Values estimated by a neural network for possibly hypothetical materials (not simulated directly):

- Nd2BaO4 [C2/m, No. 12]: ML-DFT-r2SCAN electronic permittivity 4.0
- PbCu2O2 [C2/c, No. 15]: ML-DFT-r2SCAN electronic permittivity 8.0
- Ca2HfO2Se2 [C2/m]: ML-DFT-HSE06 electronic permittivity 5.1
- RbGdSe2 [R-3m]: ML-DFT-HSE06 electronic permittivity 4.9
- MnFeVO5 [Pnma]: ML-r2SCAN+U and HSE06 electronic permittivity 4.6
- Ba2NBr [R-3m, No. 166]: ML-DFT-HSE06 electronic permittivity 4.7
- Li2SnO3 [Pnma, No. 62]: ML-DFT-HSE06 electronic permittivity 3.4
- LiY2TlP8S24 [Cmcm, No. 63]: ML-DFT-HSE06 electronic permittivity 4.5